* Y2Ag3Ga [Pmm2]: ML-r²SCAN formation enthalpy -0.38 eV atom⁻¹
* HgTi3S6 [C2/m]: ML-HSE06 estimated band gap 0.00 eV
* BaInYO₄ [I4̄, #82]: ML-r2SCANh formation enthalpy -2.72 eV atom⁻¹
* β-Al₀.₇₅In₀.₂₅GaO₃/β-(Al₀.₇₅Ga₀.₂₅)₂O₃ heterojunction (substrate: β-AlIn₀.₂₅Ga₀.₇₅O₃(010)): an ML model of a dielectric-dependent hybrid + SOC (remark: this method failed a lab check) band offset VBM(first layer) − VBM(second layer) 0.17 eV
* beryllium (0001)/zabuyelite-type lithium carbonate (001): ML-r2SCAN+rVV10 with HSE06 band edges electron Schottky barrier 4.93 eV
* glassy Zr₀.₅₁Si₀.₄₁Sr₀.₀₈O₁.₃₉₆N₀.₃₄₉: ML-r2SCAN+rVV10 (remark: a learned potential made the glass) gravimetric density 4.27 g cm⁻³
* P6₃/mmc tungsten disulfide (0001)/Cmcm YGe (001): ML-r2SCAN+rVV10 (remark: this method failed a lab check) W_sep 0.70 J/m2
* Fm-3m Al(100) on Pm-3m BaSnO3(100), fit 3: ML-r2SCAN+rVV10 (remark: this method failed a lab check) W_sep 2.31 J/m2
* amorphous Si56Al31Hf13 oxynitride with 50% N: ML-r2SCAN+rVV10 (remark: a learned potential made the glass) formation energy -2.12 eV atom⁻¹
* BaAl2GeN4 [I-42m], interstitial Al: an ML model of the study of a defect (r2SCAN, against HSE06's band edges, with one trapped carrier's self-interaction removed) (remark: further charges may be stable) E_form (mid-gap Fermi level, growth conditions favoring the defect) 5.43 eV
* Nb₃Zr/hafnium oxide stack, interfacial oxygen 7 nm⁻²: ML-r²SCAN (remark: a learned potential made the glass) unrelaxed work of adhesion 3.12 J/m2
* ScCu [P6₃/mmc, #194]: ML-r²SCAN intraband plasma energy at the r2SCAN level 3.38 eV